Crystal & Space group & System & Functional & Mean κ_lat at room temperature with no phonon–isotope scattering (r2SCAN phonon BTE) [W/m·K] \\
\hline
Rb2CdSnTe4 & #70 & temperature: 300 & ML-r2SCAN+rVV10 & 0.35 \\